We used a machine-learned model to estimate what the named method would give for every value below; these are not calculations or measurements. Some random noise has been added.

The relaxed work of adhesion that ML-predicted r2SCAN assigns to Ti-ended TiB2(0001) (aluminium diboride structure) covered first with an amount of F equivalent to 2/3 ML and then with NiAl(110) (remark: not checked against measurements) is 0.2 J/m2.
Using ML-predicted HSE06, we find that the stepwise interstitial binding energy for silicon containing interstitial Cu attached to a vacancy whose nearest neighbours include one In (remark: all defects neutral) is 3.0 eV.
For the segregation energy (final minus initial energy as the dopant leaves the semiconductor interior for the best interface site) for VGe2 (CrSi2 type) on Si(111) with the Sn_Si substitutional defect at the interface (remark: an idealized interface), the ML-predicted r2SCAN value is about -0.1 eV.
System: a single Pd interstitial at the interface of Si(111) with an overlayer of PdCoO2 (remark: an idealized interface); functional: ML-predicted r2SCAN; interface segregation energy: -0.9 eV.
Next is the Ru(0001)/SrF2(110) (fluorite structure) boundary decorated with 3.2 atoms/nm² of Mg (remark: not checked against measurements), where ML-predicted r2SCAN puts the relaxed film-substrate work of separation at 1.4 J/m².
When the nearest-neighbour configuration of the Na_i defect and substitutional Re in silicon is treated with ML-predicted HSE06, the neutral-state binding energy is 1.8 eV.
